Estimated by a model fitted to DFT

We ran surrogate r2SCAN+rVV10 on Au(111) deposited on Sn-terminated SrSnO<sub>3</sub>(010) (remark: this method failed a lab check: a work of adhesion's change between two substrates) and found that its work of separation (WoS) is 1.03 J m-2.
We ran surrogate r2SCAN+rVV10 on α-Ti<sub>3</sub>AlC<sub>2</sub>(0001) covered by hexagonal La<sub>10</sub>Si<sub>8</sub>O<sub>3</sub>(10-10) and found that its work of interfacial separation is 2.73 J m-2.
We ran surrogate r2SCAN+rVV10 on tetragonal K2PtCl4(100)/rhombohedral TlErS2(0001) and found that its work of interfacial separation is 0.36 J m-2.
We ran surrogate r2SCAN+rVV10 on tetragonal Ba<sub>2</sub>ZnN<sub>2</sub>(101) covered by hexagonal MoTe<sub>2</sub>(0001) and found that its work of interfacial separation is 0.41 J m-2.
When rhombohedral SnSb<sub>2</sub>Te<sub>4</sub>(0001) covered by rutile IrO<sub>2</sub>(100) is calculated with surrogate r2SCAN+rVV10 (remark: this method failed a lab check: work of separation), the work of interfacial separation is 0.93 J m-2.
We ran surrogate r2SCAN+rVV10 on hexagonal Ho(10-10) covered by hexagonal MgB<sub>2</sub>(10-11) and found that its work of interfacial separation is 2.84 J m-2.
We ran surrogate r2SCAN+rVV10 on P63/mmc Zr(10-11) on P212121 KAs(010) (remark: this method failed a lab check: work of separation) and found that its work of interfacial separation is 1.49 J m-2.
We ran surrogate r2SCAN+rVV10 on zinc-blende AlSb(110) covered by orthorhombic LaYO<sub>3</sub>(001) and found that its work of interfacial separation is 1.83 J m-2.
We ran surrogate r2SCAN+rVV10 on orthorhombic Pd<sub>7</sub>Se<sub>4</sub>(100) covered by tetragonal Hf<sub>2</sub>Si(101) and found that its work of interfacial separation is 3.93 J m-2.
We ran surrogate r2SCAN+rVV10 on orthorhombic Cu<sub>2</sub>GeTe<sub>3</sub>(101) covered by orthorhombic Ru<sub>2</sub>Si(100) and found that its work of interfacial separation is 3.03 J m-2.
We ran surrogate r2SCAN+rVV10 on Cu<sub>3</sub>Au(111) deposited on ZrN(110) (remark: this method has passed no lab check, and failed one on pairs that react) and found that its work of separation (WoS) is 2.76 J m-2.
When Ga(010) on OsB2(110) (ruthenium diboride structure) is calculated with surrogate r2SCAN+rVV10 (remark: this method has passed no lab check, and failed one on pairs that react), the work of separation (WoS) is 2.52 J m-2.